Properties predicted by machine learning for possibly hypothetical materials:

ML-r2SCAN with HSE06 band edges gives Ag vacancy in MgZnAg2As2O8 (C2) (remark: further charges may be stable) a transition level above valence band (0/-1) of 1.18 eV.